Estimated by a model fitted to DFT

| Compound | Theory | Remark | Ideal work of separation (W_sep) [J/m²] |
|---|---|---|---|
| HoTl(110) [Pm3̄m]/Ge₂ON₂(100) [Cmc2₁] interface | ML-r²SCAN+rVV10 | this method failed a lab check: work of separation | 3.31 |